At the ML-r²SCAN level, BaSrLiAgPt (Immm) shows a reflectance at 550 nm of 44.5 %.

At the ML-r²SCAN level, Ca$_2$Hf$_3$V (Pmm2) shows a product of resistivity and electron mean free path along the most favourable axis of 18.6 ×10⁻¹⁶ Ω m².

According to ML-HSE06, Cd$_2$OF$_3$ (Pnma) has an estimated direct band gap of 3.03 eV.

At the ML-r²SCAN+rVV10 level, CaNiSn$_2$As$_4$ (I$\bar{4}$) shows a ZPE of 27.7 meV per atom.